At the ML-r²SCAN level, YCuGa (P6̄2m) shows an isochoric specific heat at 298 K of 0.324 J/(g K).
According to ML-r2SCAN+U, Mg₂FeGaO₅ (Ima2) has an isochoric specific heat at 298 K of 0.664 J/(g K).
At the ML-r2SCAN+rVV10 level, Bi₂Ra₃Se₆ (R3̄m) shows an isochoric specific heat at 298 K of 0.175 J/(g K).
According to ML-r²SCAN, Ca₂Ti₂SnSe₈ (C2/m) has an isochoric specific heat at 298 K of 0.335 J/(g K).
According to ML-r2SCAN+rVV10, Pb₈Te₉ (R3̄m) has an isochoric specific heat at 298 K of 0.148 J/(g K).
According to ML-r²SCAN, MnY₂AlS₆ (C2/c) has an isochoric specific heat at 298 K of 0.499 J/(g K).
According to ML-r2SCAN+U, Cr(SeO₃)F (P2₁/c) has an isochoric specific heat at 298 K of 0.561 J/(g K).
At the ML-r²SCAN level, Pd₂GaAs (P2₁/c) shows an isochoric specific heat at 298 K of 0.269 J/(g K).
At the ML-r²SCAN level, ThFe₂GeC (P6₃/mmc) shows an isochoric specific heat at 298 K of 0.257 J/(g K).
At the ML-r2SCAN+rVV10 level, CaCd₂Sn₉S₁₂ (Cmcm) shows an isochoric specific heat at 298 K of 0.329 J/(g K).
At the ML-r²SCAN level, GdMgRuB₆ (Pbam) shows an isochoric specific heat at 298 K of 0.425 J/(g K).
At the ML-r2SCAN+U level, AgLaBr₄ (Imma) shows an isochoric specific heat at 298 K of 0.260 J/(g K).
At the ML-r²SCAN level, La₃Se₂O₂ (C2/m) shows an isochoric specific heat at 298 K of 0.266 J/(g K).
At the ML-r²SCAN level, MgZrIrIn (F4̄3m) shows an isochoric specific heat at 298 K of 0.220 J/(g K).
According to ML-r²SCAN, LaHfN3 (Cm) has an isochoric specific heat at 298 K of 0.270 J/(g K).
At the ML-r²SCAN level, CeVO₄ (P2₁/c) shows an isochoric specific heat at 298 K of 0.450 J/(g K).
At the ML-r2SCAN+rVV10 level, Na3NbSe4 (I-43m) shows an isochoric specific heat at 298 K of 0.397 J/(g K).
At the ML-r²SCAN level, Mg3Ge6Pt4Au2 (Fd-3m) shows an isochoric specific heat at 298 K of 0.212 J/(g K).
At the ML-r2SCAN+rVV10 level, TlPoSb3O3F10 (C2/c) shows an isochoric specific heat at 298 K of 0.372 J/(g K).
At the ML-r²SCAN level, Ho₆Co₁₆Ge₇ (Fm3̄m) shows an isochoric specific heat at 298 K of 0.278 J/(g K).
At the ML-r2SCAN+rVV10 level, Mg₅S₄Se (I4/mmm) shows an isochoric specific heat at 298 K of 0.686 J/(g K).
At the ML-r2SCAN+rVV10 level, Sr2ScAlS5 (Cmc21) shows an isochoric specific heat at 298 K of 0.491 J/(g K).
According to ML-r2SCAN+U, NiTa₂S₆ (P321) has an isochoric specific heat at 298 K of 0.324 J/(g K).
At the ML-r²SCAN level, Co₂NiPt₄Cu₂ (C2/m) shows an isochoric specific heat at 298 K of 0.198 J/(g K).